Machine-learning estimates, not calculations

monoclinic ZrO2 (P21/c), Ga on O's site next to In on Zr's site
functional: ML-predicted HSE
E_b (energy released on pairing) for neutral defects: 3.23 eV

wurtzite ZnO (P63mc), Br on O's site next to S on O's site
functional: estimated HSE
E_b (energy released on pairing) for Fermi level at the valence band maximum: -0.18 eV